# Properties predicted by machine learning for real and hypothetical materials (not simulated directly)

We ran ML-r²SCAN with hybrid band edges on amorphous ScYO3 on monolayer MoS2 (remark: a learned potential made the glass; this method failed a lab check) and found that its conduction band offset (ScYO3 relative to MoS2) is 3.3 eV. We ran ML-RPBE on the (001) facet of Sc3CuGe3 (Imm2) and found that its RPBE-calculated carbon adsorption energy ΔE_C* is 2.7 eV. We ran ML-r2SCAN on the (100) surface of Y5Pd2Ni4 (Pbam) and found that its workfunction is 3.2 eV. When the Pt_Bi defect in bismutocolumbite (BiNbO4) is calculated with an ML model of the study of a defect (r²SCAN, against HSE06's band edges) (remark: further charges may be stable), the energy of formation of the defect with the Fermi energy at the gap centre, in the growth limit that favours it is 1.9 eV.